ML-r2SCAN+rVV10 with HSE06 band edges gives P on Te's site in Sc2Te3 (Fddd) (in the growth that favours it most) (remark: further charges may be stable) a formation energy with Fermi level in mid gap of 0.66 eV.